Compound  Method  Remark  ΦBn [eV]
Mg(10-10) contact to PtS2 monolayer  ML-r2SCAN+rVV10 with HSE06 band edges  this method failed a lab check  1.1
Ru(10-10) contact to SnS2 monolayer  ML-r2SCAN+rVV10 with HSE06 band edges  this method failed a lab check  0.8
monolayer GaTe on Pb(110)  ML-r2SCAN+rVV10 with HSE06 band edges  this method failed a lab check  0.4
HfTe2 contact to SnO monolayer  ML-r2SCAN+rVV10 with HSE06 band edges  this method failed a lab check  2.6
Td-MoTe2 contact to WSi2N4 monolayer  ML-r2SCAN+rVV10 with HSE06 band edges  this method failed a lab check  1.7
monolayer GeSe on Pt(111)  ML-r2SCAN+rVV10 with HSE06 band edges  this method failed a lab check  1.0
Nb(110) contact to PtTe2 monolayer  ML-r2SCAN+rVV10 with HSE06 band edges  this method failed a lab check  1.0
Ni(111) contact to PdSe2 monolayer  ML-r2SCAN+rVV10 with HSE06 band edges  this method failed a lab check  1.0
VSe2 contact to BiOBr monolayer  ML-r2SCAN+rVV10 with HSE06 band edges  this method failed a lab check  0.3
TiS2 contact to ZrNCl monolayer  ML-r2SCAN+rVV10 with HSE06 band edges  this method failed a lab check  1.4
RuAl(110) contact to SnO monolayer  ML-r2SCAN+rVV10 with HSE06 band edges  this method failed a lab check  1.9
monolayer MoSSe (S side down) on Ta2Se  ML-r2SCAN+rVV10 with HSE06 band edges  this method failed a lab check  0.1
Sc(10-10) contact to MoSSe monolayer (Se side down)  ML-r2SCAN+rVV10 with HSE06 band edges  this method failed a lab check  0.9
monolayer PtS2 on 1T-TaS2  ML-r2SCAN+rVV10 with HSE06 band edges  this method failed a lab check  1.0
Bi(0001) contact to SnSe2 monolayer  ML-r2SCAN+rVV10 with HSE06 band edges  this method failed a lab check  0.1
NbS2 contact to WS2 monolayer  ML-r2SCAN+rVV10 with HSE06 band edges  this method failed a lab check  2.0